The numbers that follow are not calculations or measurements: all are machine-learned estimates of what the specified method would give. Some random noise has been added.

If ML-estimated HSE06 hybrid DFT is used for interstitial N next to interstitial Ni in β-Ga2O3 (C2/m), the resulting pair binding energy (neutral defects, positive if bound) is 4.16 eV.
For an O–W defect pair (O_i–W_i) in wurtzite BeO, the ML-estimated HSE06 hybrid DFT binding energy (positive if they attract) (between neutral defects) is 6.24 eV.
Our ML-estimated HSE06 hybrid DFT estimate of the pairwise binding energy for one cobalt atom in place of a host W atom and carbon substituting for W side by side in tungsten disulfide monolayer (remark: all defects neutral) is 1.34 eV.
What does ML-estimated HSE06 hybrid DFT give for the association energy (neutral pair from neutral constituents, energy released on pairing) of Ba replacing Ca neighboring Na in an interstitial position in fluorite calcium difluoride? about 1.2 eV.
Question: For a manganese–fluorine defect pair (Mn_i–F_Sb) in GaSb-I, what is the E_bind (neutral defects, positive means attraction) in ML-estimated HSE06 hybrid DFT? Answer: about 2.2 eV.
ML-estimated HSE06 hybrid DFT predicts the binding energy (positive if they attract) (between neutral defects) for the Zrᵢ-Co_{Si} complex in HfSiO₄ (hafnium silicate) (I4₁/amd, #141) to be 9.0 eV.
Note that the ML-estimated HSE06 hybrid DFT complex binding energy for neutral pair from neutral constituents (isolated defects minus complex) for the vacancy-Nb pair (V_{N}–Nbᵢ) in AlN is 3.34 eV.
